Q: What does ML-r2SCAN+rVV10 give for NaCl(110)/ZnPtF6(12-32)?
A: The interface dipole is -1.66 eV.

Q: What does ML-r2SCAN+rVV10 give for Ge(100)/LaCuOS(001)?
A: The interface dipole is 0.34 eV.

Q: What does ML-r2SCAN+rVV10 give for Al(100)/Bi2Te2Se(0001)?
A: The interface dipole is -0.05 eV.

Task: estimate the ML-r2SCAN+rVV10 result for SnNb2O6(100)/PtS(101).
Answer: interface dipole -0.98 eV

Task: estimate the ML-r2SCAN+rVV10 result for CaSe(100)/ZnSiN2(010), lattice match 2.
Answer: interface dipole -1.16 eV

Q: What does ML-r2SCAN+rVV10 give for ScTe(10-10)/Cu2ZnSnS4(100)?
A: The interface dipole is -1.35 eV.

Q: What does ML-r2SCAN+rVV10 give for P-6m2 MoC(11-20) on R3m GeTe(11-20)?
A: The interface dipole is -0.34 eV.

Q: What does ML-r2SCAN+rVV10 give for Fm-3m BaSe(100) on P4mm PbTiO3(100)?
A: The interface dipole is -0.30 eV.

Task: estimate the ML-r2SCAN+rVV10 result for Fm-3m BaF2(111) on F-43m InP(100), fit 2.
Answer: interface dipole -1.11 eV

Task: estimate the ML-r2SCAN+rVV10 result for PrNbO4(110)/BaMg2Bi2(10-11).
Answer: interface dipole -1.63 eV

Task: estimate the ML-r2SCAN+rVV10 result for ScVO4(101)/BaSnO3(110).
Answer: interface dipole -0.52 eV

Q: What does ML-r2SCAN+rVV10 give for InSb(110)/AlN(10-10), lattice match 2?
A: The interface dipole is 0.30 eV.

Task: estimate the ML-r2SCAN+rVV10 result for ThGe(100)/ZnTe(110).
Answer: interface dipole -0.56 eV

Q: What does ML-r2SCAN+rVV10 give for BaTe(100)/GaS(0001)?
A: The interface dipole is -0.06 eV.

Task: estimate the ML-r2SCAN+rVV10 result for Cc Cu2GeS3(010) on R-3m CaCN2(01-12).
Answer: interface dipole 1.90 eV

Task: estimate the ML-r2SCAN+rVV10 result for Co2MnAl(110)/RbDyS2(0001).
Answer: interface dipole 2.87 eV

Q: What does ML-r2SCAN+rVV10 give for CaCd2As2(0001)/AlSb(110)?
A: The interface dipole is -0.74 eV.

Task: estimate the ML-r2SCAN+rVV10 result for cubic CdSe(100)/MgV2O6(201).
Answer: interface dipole 0.07 eV

Task: estimate the ML-r2SCAN+rVV10 result for Pm-3m NiAl(110) on P42/mnm SnO2(100), fit 3.
Answer: interface dipole -1.20 eV

Task: estimate the ML-r2SCAN+rVV10 result for LiNbO2(0001)/Si2N2O(110).
Answer: interface dipole -3.25 eV

Task: estimate the ML-r2SCAN+rVV10 result for hexagonal GaN(10-10)/KLaTe2(10-14).
Answer: interface dipole 0.63 eV

Q: What does ML-r2SCAN+rVV10 give for CaCrO4(101)/Ge(100)?
A: The interface dipole is -1.02 eV.

Q: What does ML-r2SCAN+rVV10 give for BaAgP(11-20)/tetragonal GeO2(100)?
A: The interface dipole is -2.34 eV.

Q: What does ML-r2SCAN+rVV10 give for Ba2In2O5(100)/LaTaO4(001)?
A: The interface dipole is 0.72 eV.